Machine-learning estimates, not calculations

Crystal	Theory	Remark	Result
I4/mcm TiSb2(101) on Pm-3m TiIr3(110)	ML-predicted r2SCAN+rVV10	-	work per unit area to separate the interface into two free surfaces 3.64 J/m^2
NbC(100) (Fm$\bar{3}$m)/Ni$_{3}$Se$_{2}$(10$\bar{1}$1) (R32) stack	ML-predicted r2SCAN+rVV10	-	work per unit area to separate the interface into two free surfaces 1.18 J/m^2
Fm-3m HoAs(100) on Fm-3m Al(110)	ML-predicted r2SCAN+rVV10	-	work per unit area to separate the interface into two free surfaces 1.3 J/m^2
HfGe$_{2}$(010) (Cmcm)/ZnGeP$_{2}$(100) (I$\bar{4}$2d) stack	ML-predicted r2SCAN+rVV10	this method failed a lab check: work of separation	work per unit area to separate the interface into two free surfaces 2.09 J/m^2
I4/mmm Ba2ZnN2(001) on Fd-3m MgRh2O4(100)	ML-predicted r2SCAN+rVV10	-	work per unit area to separate the interface into two free surfaces 3.2 J/m^2
Al(100) (Fm$\bar{3}$m)/Pb$_{2}$ZrTiO$_{6}$(100) (I4mm) [perovskite (110)] stack	ML-predicted r2SCAN+rVV10	this method failed a lab check: work of separation	work per unit area to separate the interface into two free surfaces 1.82 J/m^2
P6/mmm BaAg5(10-10) on I41/amd HfSiO4(110)	ML-predicted r2SCAN+rVV10	this method failed a lab check: work of separation	work per unit area to separate the interface into two free surfaces 0.78 J/m^2
Li(100) (Im$\bar{3}$m)/Y$_{2}$Ge$_{2}$O$_{7}$(001) (P4$_{3}$2$_{1}$2) stack	ML-predicted r2SCAN+rVV10	this method failed a lab check: work of separation	work per unit area to separate the interface into two free surfaces 1.23 J/m^2
BaO(110)–Mo(110) interface	ML-predicted r2SCAN+rVV10	this method failed a lab check: a work of adhesion's change between two substrates	reversible work per unit area to separate the interface into two free surfaces 1.53 J/m^2
Th$_{2}$N$_{2}$Te(102) (I4/mmm)/Bi$_{2}$Al$_{4}$O$_{9}$(001) (Pbam) stack	ML-predicted r2SCAN+rVV10	-	work per unit area to separate the interface into two free surfaces 0.92 J/m^2
HfC(110)–CuZn(110) interface	ML-predicted r2SCAN+rVV10	this method has passed no lab check, and failed one on pairs that react	reversible work per unit area to separate the interface into two free surfaces 3.47 J/m^2
TiN(001) on ZnF2(110) (rutile structure)	ML-predicted r2SCAN+rVV10	this method failed a lab check: a work of adhesion's change between two substrates	reversible work per unit area to separate the interface into two free surfaces 1.05 J/m^2
Pm-3m CoGa(111) on R-3m RbSmO2(0001)	ML-predicted r2SCAN+rVV10	this method failed a lab check: work of separation	work per unit area to separate the interface into two free surfaces 0.55 J/m^2
Ti$_{3}$AlC(100) (Pm$\bar{3}$m)/InN(11$\bar{2}$0) (P6$_{3}$mc) stack	ML-predicted r2SCAN+rVV10	this method failed a lab check: work of separation	work per unit area to separate the interface into two free surfaces 3.24 J/m^2
Pbcn AlTaO4(010) on F-43m ScPtSb(110)	ML-predicted r2SCAN+rVV10	-	work per unit area to separate the interface into two free surfaces 1.15 J/m^2
VP(10$\bar{1}$0) (P6$_{3}$/mmc)/LaGa$_{2}$(0001) (P6/mmm) stack	ML-predicted r2SCAN+rVV10	-	work per unit area to separate the interface into two free surfaces 2.26 J/m^2